Approximate values from a learned model for materials that may not exist

At the ML-hybrid DFT (HSE06) level, Li<sub>7</sub>TaO<sub>6</sub> (#146) shows an electronic polarizability of 12 Å³ per formula unit.

According to ML-DFT (r2SCAN), Sc<sub>5</sub>InSbIr<sub>2</sub>Pd<sub>4</sub> (#194) has an opaque-surface solar absorptance α<sub>sol</sub> of 45 %.

According to ML-r2SCAN+rVV10, the Bi<sub>2</sub>SiO<sub>5</sub>(100) (Cmc2<sub>1</sub>)/YOF(0001) (R-3m) interface has a dipole potential step across the interface of 0.3 eV.

At the ML-r2SCAN+rVV10 level, CeCuCl6 (C2/m) shows a splitting between the lowest CB and the next like-spin CB of 0.1 eV.